1. Sb3Se6Y (0001) (R-3m): ML-r²SCAN+rVV10 ionization potential 5.96 eV
2. ordered Ga0.75Al0.25N (Cm): ML-r²SCAN mean linear thermal expansion at 300 K 3.6 ppm/K
3. WF4 (tungsten(IV) fluoride) (Fdd2), neutral vacancy on the fluorine sublattice, F-rich conditions: ML-r²SCAN formation energy 4.94 eV
4. non-crystalline 79.5SiO2-15.7Sc2O3-4.8Y2O3 (mol%): ML-r²SCAN with HSE06's shift (remark: a learned potential made the glass; this method failed a lab check) predicted Tauc gap 6.23 eV
5. Ca2PBr (Fd-3m), temperature: 300: ML-r²SCAN+rVV10 mean lattice thermal conductivity with one isotope of each element at 300 K by the Boltzmann equation in r2SCAN 2.39 W/(m K)
6. Bi2Cu6PdS11Ta (Cc): ML-r²SCAN (remark: without LO-TO splitting) highest zone-center phonon 408 cm-1
7. SrZn2F6 (P-31m), (11-20) surface, from the bulk band edges: ML-r²SCAN ionization potential 8.38 eV
8. non-crystalline 33.6Nb2O5-57.1HfO2-9.3Ta2O5 (mol%): ML-r²SCAN (remark: a learned potential made the glass) static dielectric constant 19.7
9. ScZr5 (P-62m): ML-r²SCAN bulk modulus 89 GPa
10. C8H5Br3FNO (P-1): ML-r²SCAN+rVV10 hole mass 6.1 m_e
11. KAg2VS4 (I-42m), (102) surface, from the bulk band edges: ML-HSE06 ionization potential 5.54 eV
12. film of δ-NbN(100) on tetragonal SrNb4O6(001): ML-r²SCAN+rVV10 (remark: this method failed a lab check) work of separation 1.75 J/m²